Approximate values from a learned model for known or invented materials (not first-principles results).

Q: What does ML-r²SCAN give for Ca5Ge4 (C2/m)?
A: The shear modulus is 33.2 GPa.

Q: What does ML-r²SCAN+rVV10 give for the tetragonal CaHI (001)/4H SiC (10-10) interface (remark: this method failed a lab check)?
A: The work of separation is 0.30 J/m².

Q: What does ML-r²SCAN+rVV10 give for Al (111) on top of Y2O3 (110) (remark: this method failed a lab check)?
A: The work of separation is 1.22 J/m².

Task: estimate the ML-r²SCAN result for Ni9Hf2Ge (P4/mmm).
Answer: predicted band gap 0.00 eV

Q: What does ML-r²SCAN give for the a-SiO2/a-HfO2 interface with La–U oxide interlayer (cation ratio 50:50) (remark: a learned potential made the glass; this method failed a lab check; the HfO2 is largely crystalline)?
A: The threshold shift is -0.327 V.

Q: What does ML-r²SCAN give for YMgAlTe4 (I-4)?
A: The electronic permittivity by r2SCAN is 6.95.

Q: What does ML-r²SCAN+rVV10 with HSE06 band edges give for S vacancy in Rb3PS4 (Cm) (remark: further charges may be stable)?
A: The transition level above valence band (+1/0) is 0.92 eV.

Task: estimate the ML-r²SCAN result for a single B ↔ Rh site swap in RhB (P-6m2) (charge: 0).
Answer: energy to exchange two nearby atoms 5.23 eV

Task: estimate the ML-r²SCAN with HSE06's shift result for melt-quenched amorphous Ge12S81Se7 (remark: a learned potential made the glass; this method failed a lab check).
Answer: predicted Tauc gap 2.32 eV

Q: What does ML-r²SCAN give for amorphous S72Ca16Al12 oxide (remark: a learned potential made the glass)?
A: The static dielectric constant is 5.81.

Q: What does ML-r²SCAN give for AlMn4C2S (F222)?
A: The shear modulus is 66 GPa.

Q: What does ML-r²SCAN give for melt-quenched amorphous La0.36Ta0.27Sn0.27P0.1O2.005 (remark: a learned potential made the glass)?
A: The static dielectric constant is 17.5.

Q: What does ML-r²SCAN give for the interface between Pd and AlGaN2 (10-10)?
A: The interface energy is 1.35 J/m².

Task: estimate the ML-r²SCAN result for melt-quenched amorphous B0.58Sr0.33Sn0.09O1.38 (remark: a learned potential made the glass).
Answer: static dielectric constant 8.4

Task: estimate the ML-r²SCAN result for Ni at infinite dilution in body-centered tetragonal In.
Answer: heat of solution from its element 0.95 eV

Q: What does ML-PBEsol give for a (211)-oriented surface of ZrNa (Pm-3m)?
A: The work function is 2.87 eV.